ZrHfO4 (P2/c), O_i, under the most favorable growth conditions for the defect; ML-r²SCAN with HSE06 band edges (remark: further charges may be stable); formation energy with the Fermi level at midgap 1.71 eV
B4As3S4 (P312), interstitial H; an ML model of the study of a defect (r²SCAN+rVV10, against HSE06's band edges) (remark: further charges may be stable); formation energy of the defect with the Fermi level at mid-gap, under growth conditions that favour it 1.90 eV
β-AlxIn1−xGaO3 (x = 0.5)/β-AlInxGa1−xO3 (x = 0.25) heterostructure grown on β-Al1.5In0.5O3(−201); an ML model of a dielectric-dependent hybrid+SOC (remark: this method failed a lab check); conduction band discontinuity ΔE_c (positive if higher in the second layer) 0.49 eV
Y3Zr2Sc2Bi9O25 (P-1); ML-DFT (r2SCAN); estimated electronic band gap 2.97 eV
La2NiAg (I-4m2); ML-DFT (r2SCAN); compression modulus 52 GPa
calcium zinc oxysulfide (CaZnOS) (P63mc), (10-10) facet; ML-DFT (r2SCAN); IP 5.44 eV
ZrPd15In4 (P-1); ML-DFT (r2SCAN); compression modulus 164 GPa
Rb2Zn2Te3Au2Se (Cmme); ML-hybrid DFT (HSE06); estimated electronic band gap 2.01 eV
Rh on AlP (110); ML-DFT (r2SCAN); specific interfacial energy -0.82 J m⁻²
glassy 73.4PbO-26.6Ta2O5 (mol%); ML-r²SCAN with HSE06's shift (remark: a learned potential made the glass; this method failed a lab check); estimated Tauc band gap 3.66 eV
KRb7Ba8SbP7 (P1); ML-r²SCAN+rVV10; effective mass of electrons 0.43 m_e
La6Y42MgIn3W (Fmmm); ML-DFT (r2SCAN); estimated electronic band gap 0.00 eV